Crystal & Symmetry & Functional & Remark & Result \\
\hline
LaAgSe$_2$ & P2$_1$/c, No. 14 & ML-r2SCANh & - & static dielectric constant ε$_0$ 18.5 \\
amorphous Nb0.9La0.1O2.4 on Si & - & ML-r2SCAN with hybrid band edges & a learned potential made the glass; this method failed a lab check & conduction band offset of Nb$_{0.9}$La$_{0.1}$O$_{2.4}$ with respect to Si 0.29 eV \\
Al$_4$In$_{21}$Pd$_3$ & C222$_1$, No. 20 & ML-r2SCAN meta-GGA & - & free-carrier plasma frequency 4.41 eV \\
amorphous Se-Sb (44 at.% Sb, balance Se) & - & an ML model of a learned potential & - & mass density 5.24 g/cm³ \\